Surrogate-model predictions

{"compound": "ZnTe", "space_group": "F-43m", "system": "Co migration by the interstitial mechanism, zinc-blende, charge -1", "method": "ML-predicted r²SCAN", "migration barrier [eV]": 0.56}
{"compound": "InGaAs2", "space_group": "P-4m2", "system": "Sr migration by the interstitial mechanism, ordered zinc-blende, charge +2", "method": "estimated r²SCAN", "migration barrier [eV]": 1.22}
{"compound": "polar orthorhombic HfO₂", "system": "vacancy-mediated Se diffusion on the O sublattice, charge state 0", "method": "ML-r²SCAN", "migration barrier [eV]": 2.96}
{"compound": "tetragonal ZrO₂", "system": "vacancy-mediated Mo diffusion on the Zr sublattice, charge state -2", "method": "ML-estimated HSE", "migration barrier [eV]": 3.48}
{"compound": "SiO2", "space_group": "P3221", "system": "Cu migration by the interstitial mechanism, α-quartz, charge 0", "method": "ML-estimated r²SCAN", "migration barrier [eV]": 0.13}
{"compound": "zinc-blende AlAs", "system": "O hopping between interstitial positions, charge state 0", "method": "ML-predicted r²SCAN", "migration barrier [eV]": 2.11}
{"compound": "θ-Al₂O₃", "system": "Pd hopping between interstitial positions, charge state +1", "method": "ML-HSE", "migration barrier [eV]": 0.36}
{"compound": "4H-SiC", "system": "vacancy-mediated In diffusion on the C sublattice, charge state +1", "method": "ML-r²SCAN", "migration barrier [eV]": 6.45}
{"compound": "wurtzite BeO", "system": "Au hopping between interstitial positions, charge state -1", "method": "ML-predicted r²SCAN", "migration barrier [eV]": 1.04}
{"compound": "diamond-cubic Si", "system": "vacancy-mediated Sb diffusion on the Si sublattice, charge state -2", "method": "ML-r²SCAN", "migration barrier [eV]": 1.35}
{"compound": "rock-salt MgO", "system": "C hopping between interstitial positions, charge state -2", "method": "surrogate HSE", "migration barrier [eV]": 2.35}
{"compound": "YF3", "space_group": "Pnma", "system": "Fe migration by the interstitial mechanism, orthorhombic, charge +2", "method": "ML-HSE", "migration barrier [eV]": 1.53}
{"compound": "zinc-blende BAs", "system": "Si hopping between interstitial positions, charge state +2", "method": "ML-r²SCAN", "migration barrier [eV]": 1.59}
{"compound": "zinc-blende ZnS", "system": "Be hopping between interstitial positions, charge state +2", "method": "ML-estimated r²SCAN", "migration barrier [eV]": 0.79}
{"compound": "cuprite Cu₂O", "system": "Cr hopping between interstitial positions, charge state +1", "method": "ML-estimated r²SCAN", "migration barrier [eV]": 0.57}
{"compound": "β-Si₃N₄", "system": "Zr hopping between interstitial positions, charge state +4", "method": "surrogate r²SCAN", "migration barrier [eV]": 0.68}
{"compound": "tetragonal SnO", "system": "Fe hopping between interstitial positions, charge state +2", "method": "ML-HSE", "migration barrier [eV]": 0.64}
{"compound": "zinc-blende GaP", "system": "vacancy-mediated Si diffusion on the Ga sublattice, charge state -2", "method": "estimated r²SCAN", "migration barrier [eV]": 2.62}
{"compound": "fluorite-type CaF₂", "system": "In hopping between interstitial positions, charge state +1", "method": "ML-r²SCAN", "migration barrier [eV]": 1.27}
{"compound": "fcc Al", "system": "vacancy-mediated S diffusion on the Al sublattice", "method": "ML-predicted r²SCAN", "migration barrier [eV]": 0.98}
{"compound": "orthorhombic Si₂N₂O", "system": "Hf hopping between interstitial positions, charge state +4", "method": "ML-estimated HSE", "migration barrier [eV]": 1.52}
{"compound": "wurtzite AlN", "system": "Cr hopping between interstitial positions, charge state +1", "method": "surrogate HSE", "migration barrier [eV]": 2.1}
{"compound": "WC-type TaN", "system": "vacancy-mediated O diffusion on the Ta sublattice", "method": "ML-estimated r²SCAN", "migration barrier [eV]": 4.06}
{"compound": "wurtzite ZnO", "system": "vacancy-mediated P diffusion on the Zn sublattice, charge state -1", "method": "ML-estimated r²SCAN", "migration barrier [eV]": 2.57}